Machine-learning estimates, not calculations

When the Ag–Hf complex (Ag_Ga–Hf_Ga) in beta-Ga2O3 is calculated with ML-estimated HSE06, the Eb (positive means attraction) for neutral defects is 3.24 eV.